Estimates from a network trained on simulations for possibly hypothetical materials (not first-principles results)

ML-r²SCAN with HSE06 band edges gives interstitial O (Oᵢ) in monoclinic barium diazide [P2₁/m, #11] (under the most favorable growth conditions for the defect) (remark: further charges may be stable) a formation energy with Fermi level in mid gap of 2.13 eV.

ML-r²SCAN+rVV10 with HSE06 band edges gives Mn replacing Ga (Mn(Ga)) in orthorhombic ordered Ga₀.₂Al₀.₈Sb [Imm2, #44] (under the most favorable growth conditions for the defect) (remark: further charges may be stable) a formation energy with Fermi level in mid gap of 0.38 eV.

an ML model of the study of a defect (r²SCAN, against HSE06's band edges) predicts that N on S's site in MgS [Fm-3m] (remark: further charges may be stable) has a defect's formation energy in mid-gap, under the growth that favours it of 1.19 eV.

ML-r²SCAN+rVV10 with HSE06 band edges gives Ga replacing Cd (Ga(Cd)) in tetragonal KCdSb [P4/nmm, #129] (under the most favorable growth conditions for the defect) (remark: further charges may be stable) a formation energy with Fermi level in mid gap of 0.28 eV.

ML-r²SCAN with HSE06 band edges gives Sb replacing Te (Sb(Te)) in cubic ordered CdTe₀.₁₂₅S₀.₈₇₅ [F4̄3m, #216] (under the most favorable growth conditions for the defect) (remark: further charges may be stable) a formation energy with Fermi level in mid gap of 0.86 eV.

ML-r²SCAN with HSE06 band edges gives Ce replacing In (Ce(In)) in tetragonal ordered In₀.₅Ga₀.₅P [P4̄m2, #115] (under the most favorable growth conditions for the defect) (remark: further charges may be stable) a formation energy with Fermi level in mid gap of 2.46 eV.

ML-r²SCAN with HSE06 band edges gives F replacing O (F(O)) in majindeite (Mg₂Mo₃O₈) (under the most favorable growth conditions for the defect) (remark: further charges may be stable) a formation energy with Fermi level in mid gap of 0.26 eV.

ML-r²SCAN with HSE06 band edges gives a Cd antisite on the Sb site (Cd(Sb)) in orthorhombic Sb₂CdSnSe₄ [Pmn2₁, #31] (under the most favorable growth conditions for the defect) (remark: further charges may be stable) a formation energy with Fermi level in mid gap of 0.33 eV.

ML-r²SCAN+rVV10 with HSE06 band edges gives a Bi self-interstitial (Biᵢ) in monoclinic BiDyO₃ [Pm, #6] (under the most favorable growth conditions for the defect) (remark: further charges may be stable) a formation energy with Fermi level in mid gap of 3.76 eV.

an ML model of the study of a defect (r²SCAN, against HSE06's band edges) predicts that Mo replacing Al (Mo(Al)) in tetragonal ordered Al₂CSe₀.₅S₀.₅ [I4̄, #82] (remark: further charges may be stable) has a defect's formation energy in mid-gap, under the growth that favours it of 3.21 eV.

ML-r²SCAN with HSE06 band edges gives C on O's site in Ba2Si3O8 [P21/c] (in the growth that favours it most) (remark: further charges may be stable) a formation energy with Fermi level in mid gap of 3.95 eV.

ML-r²SCAN+rVV10 with HSE06 band edges gives interstitial H in SrCa2MgSe4 [Ibam] (in the growth that favours it most) (remark: further charges may be stable) a formation energy with Fermi level in mid gap of 1.86 eV.

ML-r²SCAN with HSE06 band edges predicts that Cu on Ge's site in Ge3Si13 [P1] (in the growth that favours it most) (remark: further charges may be stable) has a formation energy with Fermi level in mid gap of 2.08 eV.

an ML model of the study of a defect (r²SCAN, against HSE06's band edges, with one trapped carrier's self-interaction removed) gives Mn on Cd's site in Cd3BeS4 [I-42m] (remark: further charges may be stable) a defect's formation energy in mid-gap, under the growth that favours it of -0.15 eV.

ML-r²SCAN with HSE06 band edges predicts that interstitial H (Hᵢ) in monoclinic gallium sesquiselenide [Cc, #9] (under the most favorable growth conditions for the defect) (remark: further charges may be stable) has a formation energy with Fermi level in mid gap of 1.31 eV.

ML-r²SCAN with HSE06 band edges predicts that an O vacancy (V(O)) in hexagonal Sr₃Ta₆Ti₄O₂₆ [P6̄2m, #189] (under the most favorable growth conditions for the defect) (remark: further charges may be stable) has a formation energy with Fermi level in mid gap of -2.45 eV.

ML-r²SCAN+rVV10 with HSE06 band edges gives Ti replacing Al (Ti(Al)) in cubic ordered In₀.₇₅Al₀.₂₅As [P4̄3m, #215] (under the most favorable growth conditions for the defect) (remark: further charges may be stable) a formation energy with Fermi level in mid gap of 1.20 eV.

an ML model of the study of a defect (r²SCAN, against HSE06's band edges, with one trapped carrier's self-interaction removed) predicts that interstitial S in Y3Ga5O12 [Ia-3d] (remark: further charges may be stable) has a defect's formation energy in mid-gap, under the growth that favours it of 5.07 eV.

ML-r²SCAN with HSE06 band edges predicts that Al on Zn's site in CsLuZnSe3 [P21/m] (in the growth that favours it most) (remark: further charges may be stable) has a formation energy with Fermi level in mid gap of 0.02 eV.

an ML model of the study of a defect (r²SCAN, against HSE06's band edges) predicts that interstitial H (Hᵢ) in orthorhombic dimanganese silicate [Fddd, #70] (remark: further charges may be stable) has a defect's formation energy in mid-gap, under the growth that favours it of 1.57 eV.

ML-r²SCAN with HSE06 band edges gives N replacing O (N(O)) in hexagonal barium nickel trioxide [P6₃/mmc, #194] (under the most favorable growth conditions for the defect) (remark: further charges may be stable) a formation energy with Fermi level in mid gap of 3.32 eV.

ML-r²SCAN with HSE06 band edges predicts that N on O's site in Ca2Sn3O8 [P4332] (in the growth that favours it most) (remark: further charges may be stable) has a formation energy with Fermi level in mid gap of 3.24 eV.

an ML model of the study of a defect (r²SCAN, against HSE06's band edges) predicts that S replacing Te (S(Te)) in tetragonal CuZn₂GaTe₄ [I4̄2m, #121] (remark: further charges may be stable) has a defect's formation energy in mid-gap, under the growth that favours it of 0.31 eV.

ML-r²SCAN with HSE06 band edges gives an O vacancy (V(O)) in rhombohedral monocalcium silicate [R3̄m, #166] (under the most favorable growth conditions for the defect) (remark: further charges may be stable) a formation energy with Fermi level in mid gap of 0.90 eV.